Surrogate-model predictions

When P on Si's site next to interstitial Cu in 3C-SiC is calculated with estimated HSE06 (remark: shallow levels aren't counted), the +2/0 level relative to the VBM is 1.63 eV. We ran surrogate HSE06 on substitutional scandium on the hafnium sublattice next to a Fe_i interstitial in polar orthorhombic HfO2 and found that its neutral-state association energy is 3.37 eV.